Q: What does ML-r2SCAN+rVV10 give for the P63/mcm Zr5Ge3(10-10)/P4/mmm FePt(101) interface (remark: this method failed a lab check)?
A: The work of separation is 4.06 J/m².

Q: What does ML-r2SCAN+rVV10 give for the P-3m1 HfTe2(0001)/Fm-3m Au(111) interface (remark: this method failed a lab check)?
A: The work of separation is 0.77 J/m².

Q: What does ML-r2SCAN+rVV10 give for P-3m1 SrMg2Sb2(0001) on Im-3m Na(110) (remark: this method failed a lab check)?
A: The work of separation is 0.74 J/m².

Task: estimate the ML-r2SCAN+rVV10 result for the Fm-3m Au(111)/Pm-3m LaB6(111) interface (remark: this method failed a lab check).
Answer: work of separation 1.73 J/m²

Q: What does ML-r2SCAN+rVV10 give for the P21/c La2SiO5(010)/Ima2 Ba2In2O5(100) interface (remark: this method failed a lab check)?
A: The work of separation is 1.59 J/m².

Q: What does ML-r2SCAN+rVV10 give for I41md NbP(001) on Pm-3m SrRuO3(110) (remark: this method failed a lab check)?
A: The work of separation is 4.05 J/m².

Task: estimate the ML-r2SCAN+rVV10 result for the Fm-3m Pt(110)/Pm-3m YAg(100) interface (remark: this method failed a lab check).
Answer: work of separation 5.26 J/m²

Q: What does ML-r2SCAN+rVV10 give for P6/mmm NbAu2(10-10) on I4/mcm SrS2(100) (remark: this method failed a lab check)?
A: The work of separation is 2.75 J/m².

Q: What does ML-r2SCAN+rVV10 give for the Pm-3m PaIr3(110)/P4/nmm LaOBr(001) interface (remark: this method failed a lab check)?
A: The work of separation is 0.75 J/m².

Q: What does ML-r2SCAN+rVV10 give for the P-43m Cu3NbS4(110)/Pnma SrIn2O4(001) interface (remark: this method failed a lab check)?
A: The work of separation is 1.01 J/m².

Q: What does ML-r2SCAN+rVV10 give for the Fm-3m ThN(100)/I4/mcm TiSb2(112) interface (remark: this method failed a lab check)?
A: The work of separation is 1.88 J/m².

Task: estimate the ML-r2SCAN+rVV10 result for the R-3m B13C2(01-12)/Pmn21 Ag3PS4(010) interface (remark: this method failed a lab check).
Answer: work of separation 1.99 J/m²